Estimates for ideal, clean interfaces

| Crystal | Theory | Remark | Work per unit area to separate the interface into two free surfaces [J m⁻²] |
|---|---|---|---|
| P63/mcm Ti5Si3(10-10) on P4/mbm V3B2(110) | ML-predicted r2SCAN+rVV10 | - | 6 |
| ZrPtGe(100) [Pnma]/Ag(110) [Fm-3m] interface | ML-predicted r2SCAN+rVV10 | - | 2.6 |
| P63/mmc InSe(0001) on Pnnm CaBr2(010) | ML-predicted r2SCAN+rVV10 | - | 0.1 |
| TiIr3(100) [Pm-3m]/AuBr(001) [P42/ncm] interface | ML-predicted r2SCAN+rVV10 | this method failed a lab check: work of separation | 1.1 |